Surrogate-model predictions for real and hypothetical materials (not first-principles results)

With ML-r²SCAN with HSE06's shift, we obtain for amorphous Ti57Hf37La6 oxide (remark: a learned potential made the glass; this method failed a lab check) a predicted Tauc bandgap Eg of 4.19 eV.

With ML-r²SCAN+rVV10, we obtain for the (1-10) face of triclinic C18H14O2S2 (P-1, no. 2) an ionization energy of 5.13 eV.

Calculations on two-layer TaPt2Te2 with ML-r²SCAN+rVV10 (remark: this method failed a lab check) yield a separation energy per unit area of 0.386 J/m2.

Calculations on the (001) face of tetragonal LiTcO2F4 (P-421m, no. 113) with ML-r²SCAN+rVV10 yield an ionization energy of 9.23 eV.

With ML-HSE06, we obtain for Bi vacancy in ErBi2O4Br (P4/mmm) (remark: further charges may be stable; 4f levels left out) an E(+/0) - E_VBM of 0.82 eV.

Calculations on tetragonal CoCrWO6 (P42nm, no. 102) with ML-r²SCAN+U yield a me* of 1.40 m_e.

With ML-r²SCAN+rVV10 with HSE06 band edges, we obtain for monolayer gallium(II) sulfide on a tantalum nitride (100) electrode (remark: this method failed a lab check) an n-type Schottky barrier height of 0.68 eV.

Calculations on Ca3VN3(100)/SrGd2O4(001) with ML-r²SCAN+rVV10 with HSE06 band edges (remark: 4f levels left out) yield a valence-band edge of Ca3VN3 above that of SrGd2O4 of 2.90 eV.

Calculations on non-crystalline Ge4Se13S83 (at.%) with an ML model of a learned potential yield a mass density ρm of 2.31 g/cc.

Calculations on N substituting for S (NS) in trigonal Mo2SeS3 (P3m1, no. 156) with ML-r²SCAN+rVV10 with HSE06 band edges (remark: further charges may be stable) yield an E(0/-) - E_VBM of 0.19 eV.

Calculations on tetragonal SrLaBaNbO6 (I-4, no. 82) with ML-HSE06 yield a high-frequency dielectric constant of 4.11.

Calculations on a PtSn2(110)/CaTa4O11(11-20) Schottky contact with ML-r²SCAN+rVV10 with HSE06 band edges (remark: this method failed a lab check) yield an n-type Schottky barrier height of 1.42 eV.

With ML-r²SCAN, we obtain for monoclinic BaGa2SO6 (C2/c, no. 15) a low-frequency dielectric constant of 9.0.

With ML-r²SCAN+U, we obtain for triclinic Na2InNbF6 (P1, no. 1) a hole effective mass of 6.7 m_e.

Calculations on a PtSn2(111)/tetragonal hafnium oxide (001) Schottky contact with ML-r²SCAN+rVV10 with HSE06 band edges (remark: this method failed a lab check) yield an n-type Schottky barrier height of 1.62 eV.

With ML-DD-RSH-CAM, we obtain for C substituting for Se (CSe) in orthorhombic Mg2ZnSe2S (Cmc21, no. 36) (remark: further charges may be stable) an E(+/0) - E_VBM of 1.57 eV.

Calculations on Li10Bi10O19 (Imm2) with ML-r²SCAN yield a predicted bandgap energy of 0.99 eV.

Calculations on a H interstitial defect (H_i) in orthorhombic BaZr2O5 (Pnma, no. 62) (in the growth that favours it most) with ML-r²SCAN with HSE06 band edges (remark: further charges may be stable) yield a defect formation energy with EF halfway between the VBM and CBM of 0.49 eV.

Calculations on hexagonal Re2MnC (P63/mmc, no. 194) with ML-PBEsol yield a shear modulus of 175 GPa.

Calculations on a neutral Cu vacancy defect (VCu) in orthorhombic MnCuSi (Pnma, no. 62) (Cu-rich) with ML-r²SCAN yield an E_f of 0.92 eV.

With ML-r²SCAN, we obtain for a single aluminum impurity atom in hexagonal Nb (P63/mmc, no. 194) a solution enthalpy referenced to the pure solute element of -0.86 eV.

Calculations on Pa2As2SeS (P21/m) with ML-r²SCAN yield a bulk modulus B0 of 107 GPa.

Calculations on non-crystalline Al2O3–Y2O3–La2O3 (58 mol% Al2O3, 36 mol% Y2O3, 6 mol% La2O3) with an ML model of a learned potential yield a mass density ρm of 4.08 g/cc.

Calculations on Li substituting for Cd (LiCd) in monoclinic CdGeAsP (Cc, no. 9) with ML-r²SCAN with HSE06 band edges (remark: further charges may be stable) yield an E(0/-) - E_VBM of 0.00 eV.